Values estimated by a neural network for materials that may not exist:

1. Zr5OsIr2 (Amm2), (100) surface: an ML model of the study of adsorption in HSE06 (starting from r2SCAN+rVV10's structures) E_ads(S) from HSE06 -3.3 eV
2. α″-Fe8N, (1 0 3) surface plane: ML-DFT-r2SCAN workfunction 4.1 eV
3. ordered K0.25Na0.75CuO2 (P-3m1), (0001) surface plane: ML-DFT-r2SCAN ionisation energy 3.7 eV
4. non-crystalline Si0.88Sc0.12Ox: ML-DFT-HSE06 (remark: a learned potential made the glass) predicted band gap Eg including band-tail states 6.0 eV
5. LaOs2/SiGe (110) metal-semiconductor junction: ML-r2SCAN with HSE06 band edges (remark: this method failed a lab check) electron injection barrier 0.7 eV
6. TiAl (101)/tetragonal zirconia-type HfO2 (101) interface: ML-r2SCAN+rVV10 with HSE06 band edges electron injection barrier 1.8 eV
7. LaGaO3–Sr0.5Pb0.5SnO3 heterointerface, strained to KTaO3 (001): an ML model of a dielectric-dependent hybrid + spin-orbit coupling (remark: this method failed a lab check) conduction band step from LaGaO3 to Sr0.5Pb0.5SnO3 -1.6 eV
8. InMnNi4Rh2 (P4mm): ML-DFT-r2SCAN bulk modulus B0 185 GPa
9. GaAs0.625P0.375/Al0.6875Ga0.3125Sb on InAs(110): ML-HSE06 + spin-orbit coupling (remark: this method failed a lab check) conduction band step from GaAs0.625P0.375 to Al0.6875Ga0.3125Sb 1.2 eV
10. Al2LuO6Y (R3), neutral vacancy on the O sublattice, O-rich regime: ML-DFT-r2SCAN formation energy E_f 7.0 eV
11. O4SiZn2-II, Cr at the Zn position: ML-DFT-HSE06 (remark: further charges may be stable) (+1/0) level relative to the valence band maximum 2.9 eV
12. In0.6875Ga0.3125As0.5P0.5–Cd0.6875Mg0.3125S0.9375Te0.0625 heterointerface, strained to ZnTe (001): ML-HSE06 + spin-orbit coupling (remark: this method failed a lab check) conduction band step from In0.6875Ga0.3125As0.5P0.5 to Cd0.6875Mg0.3125S0.9375Te0.0625 0.4 eV
13. Al2Mn5Ni5 (P21): ML-DFT-r2SCAN shear elastic modulus 66 GPa
14. HfO4Sr2 (Pbam), O vacancy hopping, ion charge: -2, path: the easiest: ML-r2SCAN on a learned potential's paths diffusion energy barrier 0.7 eV
15. Cu6S8Zn (Fm-3m), pair of Cu_Zn and Zn_Cu antisite defects, charge: 0: ML-DFT-r2SCAN formation energy of a close antisite pair 0.5 eV
16. non-crystalline Al0.63Si0.31La0.06O1.66: ML-r2SCAN+rVV10 (remark: a learned potential made the glass) mass density (ρ) 3.1 g/cm³
17. Ba0.5Sr0.5ZrO3–PbZr0.25Sn0.75O3 heterointerface, strained to KNbO3 (001): an ML model of a dielectric-dependent hybrid + spin-orbit coupling (remark: this method failed a lab check) conduction band step from Ba0.5Sr0.5ZrO3 to PbZr0.25Sn0.75O3 -1.3 eV
18. PdPtSi2Y (P4/nmm): ML-DFT-r2SCAN plasma energy ħω_p 4.8 eV
19. xieite (Cr2FeO4): ML-r2SCAN+U and HSE06 static k value 14
20. MgSnTe2 (Pm), (1 0 -2) surface plane, from the bulk band edges: ML-r2SCAN+rVV10 ionisation energy 4.5 eV
21. GaP0.1875Sb0.8125/In0.6875Al0.3125As on InP(001): ML-HSE06 + spin-orbit coupling (remark: this method failed a lab check) conduction band step from GaP0.1875Sb0.8125 to In0.6875Al0.3125As -0.5 eV
22. non-crystalline Sn0.77In0.12Si0.11Ox: ML-r2SCAN+rVV10 (remark: a learned potential made the glass) E_form -1.9 eV per atom
23. WPt4 (Cmmm): ML-DFT-r2SCAN predicted band-gap energy 0.0 eV
24. ZrV2O6 (I4/mmm): ML-r2SCAN+U mh* 4 m0
25. C12H8INTe2 (P21): ML-r2SCAN+rVV10 mh* 3 m0
26. CuHgSnTe3 (C2221): ML-r2SCAN+rVV10 bulk modulus B0 44 GPa
27. amorphous Ni67Mn18Co15: ML-DFT-r2SCAN (remark: a learned potential made the glass) mass density (ρ) 8.5 g/cm³
28. Heusler GaNi2V, Ga–V exchange defect, charge: 0: ML-DFT-r2SCAN formation energy of a close antisite pair 0.7 eV
29. Ni9O10 (P-62m): ML-HSE06, on the structure from r2SCAN+U ε∞ 6.0
30. MgSi2B12 (Imma), Si vacancy: ML-r2SCAN with HSE06 band edges (remark: further charges may be stable) (0/-1) level relative to the valence band maximum 1.4 eV
31. La (111)/KCl (001) interface: ML-r2SCAN+rVV10 (remark: this method failed a lab check) interfacial cleavage energy 0.4 J/m²
32. As2LaO8Sc (P-3m1), (01-12) surface plane, from the bulk band edges: ML-DFT-HSE06 ionisation energy 8.6 eV